# Approximate values from a learned model for known or invented materials

1. intermetallic Ti3Zn5Cu6Pd2 (P2/m): ML-r2SCAN ρ_0λ along the best axis 13 ×10⁻¹⁶ Ω m²
2. intermetallic Fe2Ni5Rh (Pbam): ML-r2SCAN ρ_0λ along the best axis 11 ×10⁻¹⁶ Ω m²
3. WNi5P (tungsten nickel phosphide) (P4/mmm): ML-r2SCAN ρ_0λ along the best axis 12 ×10⁻¹⁶ Ω m²
4. intermetallic ZrWCr (Imma): ML-r2SCAN ρ_0λ along the best axis 17 ×10⁻¹⁶ Ω m²
5. PdIr2 (P4/mmm): ML-r2SCAN ρ_0λ along the best axis 4.5 ×10⁻¹⁶ Ω m²
6. EuVCoAs2 (europium vanadium cobalt arsenide) (I-4m2): ML-r2SCAN ρ_0λ along the best axis 31 ×10⁻¹⁶ Ω m²
7. intermetallic Ag8V (I4/mmm): ML-r2SCAN ρ_0λ along the best axis 16 ×10⁻¹⁶ Ω m²
8. Pd2AgSi (palladium silver silicide) (Cmcm): ML-r2SCAN ρ_0λ along the best axis 11 ×10⁻¹⁶ Ω m²
9. FeAgSb (iron silver antimonide) (P2/m): ML-r2SCAN ρ_0λ along the best axis 15 ×10⁻¹⁶ Ω m²
10. Li2Pd2H (lithium palladium hydride) (Cmce): ML-r2SCAN ρ_0λ along the best axis 13 ×10⁻¹⁶ Ω m²
11. intermetallic Zr6InGa (R-3): ML-r2SCAN ρ_0λ along the best axis 16 ×10⁻¹⁶ Ω m²
12. MnSnSe3 (manganese tin selenide) (P21/m): ML-r2SCAN+rVV10 ρ_0λ along the best axis 32 ×10⁻¹⁶ Ω m²
13. Ti5FeRh4 (P4/mmm): ML-r2SCAN ρ_0λ along the best axis 8 ×10⁻¹⁶ Ω m²
14. intermetallic Be3Ni11 (Pmmn): ML-r2SCAN ρ_0λ along the best axis 10 ×10⁻¹⁶ Ω m²
15. intermetallic CoRh7 (I4/mmm): ML-r2SCAN ρ_0λ along the best axis 5.8 ×10⁻¹⁶ Ω m²
16. Cu2SiPd4O (R-3m): ML-r2SCAN ρ_0λ along the best axis 13 ×10⁻¹⁶ Ω m²
17. BaCaAuSi3 (barium calcium gold silicide) (Imm2): ML-r2SCAN ρ_0λ along the best axis 26 ×10⁻¹⁶ Ω m²
18. CsPd2Se2 (cesium palladium selenide) (I4/mmm): ML-r2SCAN ρ_0λ along the best axis 14 ×10⁻¹⁶ Ω m²
19. Y2Ni3IrGe4 (P4mm): ML-r2SCAN ρ_0λ along the best axis 11 ×10⁻¹⁶ Ω m²
20. Hf2FeB2 (hafnium iron boride) (Cmmm): ML-r2SCAN ρ_0λ along the best axis 10 ×10⁻¹⁶ Ω m²
21. intermetallic Y2FeAu3Ga4 (P-4m2): ML-r2SCAN ρ_0λ along the best axis 18 ×10⁻¹⁶ Ω m²
22. intermetallic La2Au5Bi (I4mm): ML-r2SCAN ρ_0λ along the best axis 23 ×10⁻¹⁶ Ω m²
23. Y2Ti15Si8H2 (P4mm): ML-r2SCAN ρ_0λ along the best axis 16 ×10⁻¹⁶ Ω m²
24. intermetallic ErNiSn (Pnma): ML-r2SCAN ρ_0λ along the best axis 12 ×10⁻¹⁶ Ω m²